# Neural-network predictions (not simulated directly)

We ran ML-r²SCAN with HSE06 band edges on a substitutional K impurity at the Ba site (K_Ba) in podlesnoite (BaCa2(CO3)2F2) (remark: further charges may be stable) and found that its transition level above valence band (0/-1) is 1.58 eV. When a Te vacancy (V_Te) in CuMg2BTe4 (I-42m, No. 121) is calculated with ML-HSE (remark: further charges may be stable), the transition level above valence band (0/-1) is 1.60 eV. When a substitutional Si impurity at the Cr site (Si_Cr) in Cr2Te2O9 (P2_1/c, No. 14) is calculated with ML-r²SCAN with HSE06 band edges (remark: further charges may be stable), the transition level above valence band (0/-1) is 2.25 eV. When the Cu interstitial (Cu_i) in LiInMo3O8 (P3m1, No. 156) is calculated with ML-r²SCAN with HSE06 band edges (remark: further charges may be stable), the transition level above valence band (0/-1) is 2.57 eV. When a native Te interstitial (Te_i) in AgAuAl2Te4 (I-42m, No. 121) is calculated with ML-HSE (remark: further charges may be stable), the transition level above valence band (0/-1) is 1.00 eV. We ran ML-r²SCAN with HSE06 band edges on a substitutional N impurity at the O site (N_O) in perovskite LaTmO3 (remark: further charges may be stable; 4f levels left out) and found that its transition level above valence band (0/-1) is 2.22 eV. We ran ML-HSE on Al on Ti's site in K2Ti4O9 (C2/m) (remark: further charges may be stable) and found that its transition level above valence band (0/-1) is 1.24 eV. We ran ML-r²SCAN+rVV10 with HSE06 band edges on a substitutional Au impurity at the Bi site (Au_Bi) in LaBi3Te6 (P2_1/m, No. 11) (remark: further charges may be stable) and found that its transition level above valence band (0/-1) is 0.24 eV. We ran ML-r²SCAN with HSE06 band edges on a substitutional Cl impurity at the O site (Cl_O) in ScAsTeO6 (P-31c, No. 163) (remark: further charges may be stable) and found that its transition level above valence band (0/-1) is 2.51 eV. We ran ML-r²SCAN with HSE06 band edges on As on S's site in Cu2S (P43212) (remark: further charges may be stable) and found that its transition level above valence band (0/-1) is 0.43 eV. We ran ML-DD-RSH-CAM on Li on Mg's site in Mg2V2O7 (P21/c) (remark: further charges may be stable) and found that its transition level above valence band (0/-1) is 2.09 eV. When a substitutional N impurity at the O site (N_O) in KErO2 (R-3m, No. 166) is calculated with ML-HSE (remark: further charges may be stable; 4f levels left out), the transition level above valence band (0/-1) is 2.48 eV. When N on Te's site in ZnTe (P63mc) is calculated with ML-r²SCAN+rVV10 with HSE06 band edges (remark: further charges may be stable), the transition level above valence band (0/-1) is 0.08 eV. When a substitutional Li impurity at the Zn site (Li_Zn) in YZnAsO (P4/nmm, No. 129) is calculated with ML-HSE (remark: further charges may be stable), the transition level above valence band (0/-1) is 0.00 eV. When a substitutional Cr impurity at the Sn site (Cr_Sn) in stannite Cu2CdSnTe4 is calculated with ML-r²SCAN+rVV10 with HSE06 band edges (remark: further charges may be stable), the transition level above valence band (0/-1) is 0.46 eV. When a substitutional As impurity at the O site (As_O) in MgSeO4 (Cmcm, No. 63) is calculated with ML-HSE (remark: further charges may be stable), the transition level above valence band (0/-1) is 3.88 eV.